| Crystal | Functional | Remark | Modulus of elasticity [GPa] |
|---|---|---|---|
| a-(ZnO)0.66(SiO2)0.34 | ML-r²SCAN+rVV10 | a learned potential made the glass | 80 |